Er2BaGe2 (I4/mmm, No. 139) / ML-r2SCAN / free-carrier plasma frequency 1.72 eV
Cu2Au5Ga (I4/mmm) / ML-r2SCAN / free-carrier plasma frequency 7.03 eV
NiRh6Pd (P4/mmm) / ML-r2SCAN / free-carrier plasma frequency 6.06 eV
Co9MnV2 (P4/mmm, No. 123) / ML-r2SCAN / free-carrier plasma frequency 3.56 eV
Hg3Au2NiZrSc2 (Amm2, No. 38) / ML-r2SCAN / free-carrier plasma frequency 3.27 eV
NiSrSi (P21/c, No. 14) / ML-r2SCAN / free-carrier plasma frequency 2.29 eV
BaRuCa3 (P-1, No. 2) / ML-r2SCAN / free-carrier plasma frequency 1.76 eV
Ti2Zn8In (C2/m, No. 12) / ML-r2SCAN / free-carrier plasma frequency 3.25 eV
Sn3Zr (Cmcm, No. 63) / ML-r2SCAN+rVV10 / free-carrier plasma frequency 3.60 eV
Al13Ag2 (P-3m1, No. 164) / ML-r2SCAN / free-carrier plasma frequency 7.96 eV
Sc8SeS4 (R-3m) / ML-r2SCAN / free-carrier plasma frequency 2.08 eV
Fe2DyGe2 (I4/mmm, No. 139) / ML-r2SCAN / free-carrier plasma frequency 3.92 eV
Pt2RuY5 (Pbam, No. 55) / ML-r2SCAN / free-carrier plasma frequency 2.26 eV
Sc3Y13 (Amm2, No. 38) / ML-r2SCAN / free-carrier plasma frequency 1.80 eV
Y3Ni4Ge6Rh2 (P2/m) / ML-r2SCAN / free-carrier plasma frequency 3.82 eV
Al4Cd7InW2 (Fd-3m) / ML-r2SCAN / free-carrier plasma frequency 3.09 eV
Ta2RuAu (P4/nmm) / ML-r2SCAN / free-carrier plasma frequency 4.33 eV
Al8CN3 (C2/m, No. 12) / ML-r2SCAN+rVV10 / free-carrier plasma frequency 4.21 eV
Al3TaB2 (P6/mmm, No. 191) / ML-r2SCAN / free-carrier plasma frequency 5.12 eV
BaCd2Si2 (I4/mmm) / ML-r2SCAN / free-carrier plasma frequency 3.30 eV
Ni4LuB4 (P42/n, No. 86) / ML-r2SCAN / free-carrier plasma frequency 3.10 eV
VNbFe2 (P4/mmm) / ML-r2SCAN / free-carrier plasma frequency 5.10 eV
La2NaS3 (P2/m, No. 10) / ML-r2SCAN+rVV10 / free-carrier plasma frequency 2.78 eV
AlZn3Ca3 (Cmcm, No. 63) / ML-r2SCAN / free-carrier plasma frequency 3.33 eV
Co5Sc6Ca5Si5 (P63/mmc, No. 194) / ML-r2SCAN / free-carrier plasma frequency 1.52 eV
In5Al10Sc5S4 (P4/mmm, No. 123) / ML-r2SCAN / free-carrier plasma frequency 3.80 eV
PtCu2Al2 (I-42d) / ML-r2SCAN+rVV10, from the Fermi surface / average plasma frequency 5.98 eV
Y3NiIr2Al3 (P-62m) / ML-r2SCAN / free-carrier plasma frequency 3.84 eV
AlGaAg2La4 (R-3m, No. 166) / ML-r2SCAN / free-carrier plasma frequency 2.68 eV
SnCu2 (P-62m, No. 189) / ML-r2SCAN / free-carrier plasma frequency 6.07 eV
RhNb2Ta4Se2 (I4/mmm, No. 139) / ML-r2SCAN / free-carrier plasma frequency 3.66 eV
Mg9Si8Ge4 (Pna21, No. 33) / ML-r2SCAN / free-carrier plasma frequency 2.67 eV